Neural-network predictions for real and hypothetical materials.

Nb₃CuP(130) (Cmcm, No. 63) / ML-RPBE / E_ads of CO (RPBE): -2.11 eV
K(110) bonded to V-terminated A15-type V₃Si(001) / ML-r2SCAN+rVV10 (remark: this method failed a lab check) / interfacial work of separation: 1.07 J/m2
BaCa4Pt (P21/m) / ML-r²SCAN / predicted band gap E_g: 0.00 eV
ScAuO₂(102) (P2₁/m, No. 11) / ML-r²SCAN / VBM depth below vacuum: 5.23 eV
MgScV2Co4B8 (P21/m) / ML-r²SCAN / free-carrier plasma frequency: 1.97 eV
LiLuGa₂Ir (P3̄m1, No. 164) / ML-r²SCAN / free-carrier plasma frequency: 4.80 eV
AlN (F-43m), S on N's site, in the growth that favours it most / ML-r2SCAN with HSE06 band edges (remark: further charges may be stable) / midgap formation energy: 0.52 eV
Hf₉Co₂Sb₉Ir₆Pt (I4̄, No. 82) / ML-r²SCAN / compression modulus: 156 GPa